Throughout this document, values are a machine-learned model's estimates of what the named functional would produce, not calculations or measurements. Some random noise has been added.

With the ML-predicted r2SCAN+rVV10 functional, the relaxed work of adhesion for Pd(001)/B-terminated Mo2B(001) (CuAl2 type) with 4.9 hydrogen atoms per square nanometre between film and substrate (remark: this method has passed no lab check, and failed one on pairs that react) works out to 4.1 J m⁻².
The ML-predicted r2SCAN functional places the impurity-modified work of separation for the Pd(001)/HfO2(210) (polar orthorhombic hafnia structure) junction incorporating sulfur at an areal density of 13.1 nm^-2 (remark: not checked against measurements) at 0.31 J m⁻².
For a system consisting of a substitutional magnesium atom placed at the AlLaO3-on-Ge(001) interface (remark: an idealized interface; a learned potential made the glass), the ML-predicted r2SCAN segregation energy (negative when the best interface site is more stable than a site inside the semiconductor) is -2.0 eV.
If you need the complex binding energy (neutral pair from neutral constituents, energy released on pairing) for a Se–O defect pair (Se_Ge–O_i) in Ge, ML-predicted HSE06 gives 0.7 eV.
The interface segregation energy (referenced to the dopant inside the semiconductor, negative if the best interface site attracts it) that ML-predicted r2SCAN assigns to the gallium-on-Ge substitution at the boundary between Ge(110) and a film of ZrPt3 (relaxed from COD 1522858) (remark: an idealized interface) is -0.94 eV.
Applied to the fluorine interstitial held at a complex of one vacancy and one As on adjoining lattice sites in α-Ge (remark: all defects neutral), ML-predicted HSE06 gives the incremental interstitial binding energy as 2.40 eV.
For the work of separation (relaxed, with the impurity staying on whichever surface gives the lower energy) for the Ir(111)-on-SrO(110) (rock salt type) interface carrying an amount of nitrogen equivalent to 0.94 ML (remark: this method failed a lab check: a work of adhesion's change between two substrates), the ML-predicted r2SCAN+rVV10 value is about 0.48 J m⁻².
Density functional theory with ML-predicted r2SCAN puts the segregation energy (negative when the best interface site is more stable than a site inside the semiconductor) for germanium on a host lattice site at the boundary between Si(111) and a film of Hf5Ge3 (remark: an idealized interface) at -0.3 eV.
Within ML-predicted r2SCAN, the relaxed separation work (lower of the values for leaving the impurity on the film or on the substrate) for SiC(10-10) (4H structure) coated with Rh(001), with nitrogen at a dose of 1.3e15 cm^-2 at the boundary (remark: not checked against measurements) comes to about 2.1 J m⁻².
